Estimated by a model fitted to DFT

| Crystal | Theory | Remark | Result |
|---|---|---|---|
| R-3m PdCoO2(0001) on P63/mmc CuS(0001) | ML-predicted r2SCAN+rVV10 | - | work per unit area to separate the interface into two free surfaces 2.91 J m⁻² |
| CoGa (110) on a Pd4Se (100) substrate | ML-predicted r2SCAN+rVV10 | - | work per unit area to separate the interface into two free surfaces 3.38 J m⁻² |
| Pnnm PtO2(010) on P3121 BeF2(10-10) | ML-predicted r2SCAN+rVV10 | - | work per unit area to separate the interface into two free surfaces 1.57 J m⁻² |
| Nb(110) on C-ended WC(0001) (tungsten carbide structure) | ML-predicted r2SCAN+rVV10 | this method has passed no lab check, and failed one on pairs that react | reversible work per unit area to separate the interface into two free surfaces 7.92 J m⁻² |
| zinc fluoride (100) on a trigonal silica (10-10) substrate | ML-predicted r2SCAN+rVV10 | - | work per unit area to separate the interface into two free surfaces 2.61 J m⁻² |
| ruthenium aluminide (100) on a magnesium fluoride (100) substrate | ML-predicted r2SCAN+rVV10 | this method failed a lab check: work of separation | work per unit area to separate the interface into two free surfaces 0.88 J m⁻² |
| P4mm PbTiO3(100) on Fm-3m CsF(100) | ML-predicted r2SCAN+rVV10 | - | work per unit area to separate the interface into two free surfaces 0.59 J m⁻² |
| MgCu2 (100) on a rubidium hexachlorotellurate (100) substrate | ML-predicted r2SCAN+rVV10 | this method failed a lab check: work of separation | work per unit area to separate the interface into two free surfaces 0.36 J m⁻² |
| R-3m MoB2(10-14) on P4/mmm TiAl(110) | ML-predicted r2SCAN+rVV10 | - | work per unit area to separate the interface into two free surfaces 3.45 J m⁻² |
| Pmmn Cu3Sn(001) on I4/mcm TlInSe2(110) | ML-predicted r2SCAN+rVV10 | this method failed a lab check: work of separation | work per unit area to separate the interface into two free surfaces 0.65 J m⁻² |
| titanium monoxide (20-1) on a molybdenum digermanide (001) substrate | ML-predicted r2SCAN+rVV10 | - | work per unit area to separate the interface into two free surfaces 2.71 J m⁻² |
| molybdenum phosphide (10-10) on a hafnium (0001) substrate | ML-predicted r2SCAN+rVV10 | - | work per unit area to separate the interface into two free surfaces 4.63 J m⁻² |
| hexagonal lanthanum (0001) on a niobium phosphide (001) substrate | ML-predicted r2SCAN+rVV10 | - | work per unit area to separate the interface into two free surfaces 3.16 J m⁻² |
| tungsten (110) bonded to lead tungstate (001) | ML-predicted r2SCAN+rVV10 | this method failed a lab check: a work of adhesion's change between two substrates | reversible work per unit area to separate the interface into two free surfaces 1.4 J m⁻² |
| indium (001) on a titanium trialuminide (101) substrate | ML-predicted r2SCAN+rVV10 | - | work per unit area to separate the interface into two free surfaces 2.22 J m⁻² |
| BaAg5 (0001) on a polar orthorhombic zirconia (210) substrate | ML-predicted r2SCAN+rVV10 | this method failed a lab check: work of separation | work per unit area to separate the interface into two free surfaces 1.4 J m⁻² |